ordered Cu2Ge0.5Si0.5 (Pnma) by ML-DFT (r2SCAN) => rigidity modulus 44.2 GPa
Ca3Be2ZnSi3(0 1 0) surface (Cmcm) by ML-DFT (r2SCAN) => work function Φ 3.08 eV
Zr3InCP (P-3m1) by ML-DFT (r2SCAN) => plasma energy ħω_p 2.69 eV
β-AlGaO3/β-In0.25Al0.75GaO3, coherently strained to (−201)-oriented β-Al0.75Ga1.25O3 by an ML model of a dielectric-dependent hybrid + spin-orbit coupling (remark: this method failed a lab check) => Ev(β-AlGaO3) - Ev(β-Al0.75In0.25GaO3) -0.31 eV
Cu2In2Te3S (C2) by ML-hybrid DFT (HSE06) => estimated band gap 1.04 eV
Ba4PtS3 (Pm-3m) by ML-r2SCAN, without spin-orbit coupling, over all directions => electron band mass 0.54 m_0
Ir(111) deposited on rock salt-type ZrN(001) by ML-r2SCAN+rVV10 (remark: this method failed a lab check) => separation work 3.91 J/m2
CaPdTl2 (I4/mcm) by ML-DFT (r2SCAN) => formation enthalpy -0.45 eV/atom